crystal, space group, theory, reflectance (dip in reflectance) [%]
Ti₂AlN, "P6₃/mmc, No. 194", ML-DFT (r2SCAN), 46
Ba₃LaSc₈Nb₂Au₆, "Pmmn, No. 59", ML-DFT (r2SCAN), 46
LaIrC₂, "Cc, No. 9", ML-DFT (r2SCAN), 40
CaWB₄, "P6/mmm, No. 191", ML-DFT (r2SCAN), 40